Provenance: each value below was estimated by a machine-learned model emulating the named method, and none was calculated or measured. Some random noise has been added.

Based on surrogate HSE06, the binding energy (positive if they attract) (between neutral defects) for a nearest-neighbor Ta_i–N_O pair in C-type yttrium oxide is estimated at 4.6 eV.
In the case of a film of Au(111) on NbN(001) with boron impurities at 1.9e14 cm⁻² at the interface (remark: this method has passed no lab check, and failed one on pairs that react), the work of separation from surrogate r2SCAN+rVV10 is 2.3 J m-2.
Going by surrogate r2SCAN, the dopant segregation energy for the Hf0.7Al0.3O1.59N0.18/SiGe(001) interface with a substitutional bismuth atom (remark: an idealized interface; a learned potential made the glass) should be 0.0 eV.
If you need the relaxed separation work for Au(111) on Sr-terminated SrHfO3(101) with 4.5e14 atoms/cm² of manganese between them (remark: not checked against measurements), surrogate r2SCAN gives 1.00 J m-2.
The surrogate HSE06 functional places the binding energy for neutral pair from neutral constituents (positive if bound) for nitrogen at the germanium position next to hydrogen at the silicon position (NGe–HSi) in zinc-blende SiGe (ordered mixed crystal) at 2.25 eV.
For the relaxed work of adhesion for YVO4(100) covered first with chlorine impurities at 7.9e14 cm⁻² and then with Re(0001) (remark: not checked against measurements), the surrogate r2SCAN value is 0.0 J m-2.
Checked the surrogate r2SCAN interfacial segregation energy (energy at the preferred interface site, taking the semiconductor interior as zero) for the FeB4/Si(110) heterointerface hosting interstitial molybdenum (remark: an idealized interface) and got about -2.14 eV.
For the interface between Pt(111) and CeO2(111) containing 1.0e15 sulfur atoms per square centimetre (remark: not checked against measurements), we find the surrogate r2SCAN relaxed interfacial work of separation to be 0.3 J m-2.
The surrogate HSE06 data give the cluster binding energy (isolated neutral vacancy and dopants minus the neutral cluster) for a complex of one vacancy and one B and three In on adjoining lattice sites in diamond-cubic Ge (Fd-3m) as 3.1 eV.
Going by surrogate HSE06, the binding energy of the complex (neutral defects, positive means attraction) for the La_Ge–Zr_i center in zincblende SiGe (F-43m, No. 216, chemically ordered alloy) should be 2.44 eV.
